Properties predicted by machine learning for known or invented materials.

Calculations on LaB6(111) on top of NaNO3(0001) with ML-r²SCAN+rVV10 with HSE06 band edges (remark: this method failed a lab check) yield an electron barrier height of 0.92 eV.
With ML-r²SCAN+rVV10 with HSE06 band edges, we obtain for SrGa4(112) on top of trigonal La2O3(0001), coincidence cell 2 (remark: this method failed a lab check) an electron barrier height of 1.76 eV.
Calculations on CoSi(110) on top of CaO(100), coincidence cell 2 with ML-r²SCAN+rVV10 with HSE06 band edges (remark: this method failed a lab check) yield an electron barrier height of 2.22 eV.
Calculations on TiN(100) on top of Y3GaO6(110) with ML-r²SCAN+rVV10 with HSE06 band edges (remark: this method failed a lab check) yield an electron barrier height of 1.24 eV.